Learned estimates of DFT results for known or invented materials.

When amorphous Si25As8Ta67 is calculated with ML-r2SCAN+rVV10 (remark: a learned potential made the glass), the ΔE_form is -0.27 eV/atom.